NaCaScGeO5 [Cmme], (041) surface by ML-r²SCAN+U => surface formation energy 1.12 J/m2
BaSmPO5 [P3221] by ML-r²SCAN => static dielectric constant κ 11.6
CrGa3O6 [No. 119], for T = 300 K by ML-r²SCAN+U => phonon thermal conductivity of the isotopically pure crystal 19.8 W/(m K)
Cd2ReO4 [Pbca], (001) surface by ML-r²SCAN => valence band maximum below the vacuum level 4.33 eV
LaMo6Te8(11-23) slab [No. 148] by ML-r²SCAN+rVV10 => WF 4.81 eV
cubic HfRu(111)/tetragonal Cu2ZnSiTe4(103) interface, fit 3 by ML-r²SCAN+rVV10 (remark: this method failed a lab check) => work of separation 2.85 J/m2
Cl7Nb3S5(10-1) slab [No. 11], from the bulk band edges by ML-r²SCAN+rVV10 => valence band maximum below the vacuum level 5.81 eV
glassy Ga0.7P0.18Si0.12O1.74 by ML-r²SCAN+rVV10 (remark: a learned potential made the glass) => Young modulus 80 GPa
(Gd,Eu)O_x-inserted amorphous SiO2/HfO2 (inserted cations: 75% Gd, 25% Eu) by ML-r²SCAN (remark: a learned potential made the glass; this method failed a lab check; the HfO2 is largely crystalline) => change in threshold voltage -0.451 V
AuBr7Rb2 [No. 139] by ML-r²SCAN => compression modulus 11.2 GPa
P-4m2 InGaSb2(100) [zincblende (110)] on Fm-3m CaS(100) by ML-r²SCAN+rVV10 (remark: this method failed a lab check) => work of separation 0.28 J/m2
Si4TiZr(013) slab [No. 38] by ML-r²SCAN => surface formation energy 1.67 J/m2